monoclinic Be3Al5Cd2In5S20(001) [P21] by ML-r2SCAN -> ionization potential 6.47 eV
trigonal TiSiO4(01-12) [P3121] by ML-r2SCAN -> ionization potential 7.97 eV
triclinic Ba5BeTa24O66(010) [P1] by ML-r2SCAN -> ionization potential 6.59 eV
tetragonal Be3Te5(111) [P42/nnm] by ML-r2SCAN -> ionization potential 5.11 eV
tetragonal AgCaSiTaO6(100) [P4/nmm] by ML-r2SCAN -> ionization potential 5.91 eV
monoclinic LiZr2N3(10-1) [P21/m] by ML-r2SCAN -> ionization potential 4.38 eV
Nowotny–Juza LiMgAs(110) by ML-r2SCAN -> ionization potential 4.67 eV
rhombohedral Mg5CN2(0001) [R-3m] by ML-r2SCAN -> ionization potential 3.42 eV
orthorhombic Sr2HfO4(111) [Pbam] by ML-r2SCAN -> ionization potential 4.27 eV
HgSe5 [C2/m], (201) surface by ML-r2SCAN -> ionization potential 5.38 eV
cubic Rb2SnCl6(110) [Fm-3m] by ML-r2SCAN+rVV10 -> ionization potential 7.67 eV
orthorhombic Ca2Tb2O5(010) [Ima2] by ML-r2SCAN+rVV10 (remark: 4f levels left out) -> ionization potential 5.59 eV
monoclinic CsNaH2(30-1) [P21] by ML-r2SCAN -> ionization potential 3.49 eV
orthorhombic CsNaAl6O4N4(010) [C222] by ML-r2SCAN+rVV10 -> ionization potential 1.34 eV
trigonal BaAl2C2(01-11) [P-3m1] by ML-r2SCAN -> ionization potential 2.39 eV
Lu3Mg2CrO8 [R-3m], (10-11) surface by ML-r2SCAN -> ionization potential 3.70 eV
tetragonal SiS2(110) [I-42d] by ML-r2SCAN+rVV10 -> ionization potential 6.86 eV
hexagonal LiSrP(10-11) [P63/mmc] by ML-r2SCAN -> ionization potential 2.70 eV
trigonal NaNbCl6(11-20) [P3] by ML-r2SCAN+rVV10 -> ionization potential 7.99 eV
orthorhombic Ra2AlSbS5(011) [Pnma] by ML-r2SCAN+rVV10 -> ionization potential 4.79 eV
Be5O2N2 [P63/mmc], (10-10) surface by ML-r2SCAN+rVV10 -> ionization potential 5.20 eV
orthorhombic BiCuZrS4(211) [Imma] by ML-r2SCAN+rVV10 -> ionization potential 5.20 eV
Mg3SeS2 [Cc], (010) surface by ML-r2SCAN -> ionization potential 6.57 eV
orthorhombic Zn2CdS3(110) [Cmc21] by ML-r2SCAN+rVV10 -> ionization potential 6.40 eV